compound & symmetry & theory & average sound velocity [km/s] \\
\hline
Hf₃B₃Mg & Cmcm & ML-r²SCAN & 3.8 \\
MgAl₁₀Cu & P3m1 & ML-r²SCAN & 3.8 \\
MgN₄Ge₂ & P4₂/mnm & ML-r²SCAN & 3.9 \\
Ca₂Hf₂ScNi₄As₈ & Imm2 & ML-r2SCAN+rVV10 & 2.9 \\
HfNb₃Sn₂C₂ & P3m1 & ML-r²SCAN & 3.3 \\
Mg₃Ta₄Si₂B₁₂ & Immm & ML-r²SCAN & 5.0 \\
AcSn2Bi2O11 & P-1 & ML-r2SCAN+rVV10 & 2.7 \\
Mg5OS4 & R-3m & ML-r2SCAN+rVV10 & 5.2 \\